{"formula": "KNbO3/Pb0.5Sr0.5TiO3 heterojunction on NdGaO3(001)", "xc": "an ML model of a dielectric-dependent hybrid + spin-orbit coupling", "remark": "this method failed a lab check", "valence band lineup (first layer measured from the second layer) [eV]": -1.25}
{"formula": "SrV2O6", "sg": "C2/m", "xc": "ML-r2SCANh", "estimated E_gap [eV]": 4.11}
{"formula": "orthorhombic LiNbTlBr3Cl3", "sg": "Pmmn", "xc": "ML-r2SCAN+rVV10", "conduction-band effective mass [m_0]": 4.6}
{"formula": "hexagonal ThInCd4 intermetallic", "sg": "P6/mmm", "xc": "ML-DFT-r2SCAN", "bulk resistivity at room temperature [μΩ·cm]": 27.1}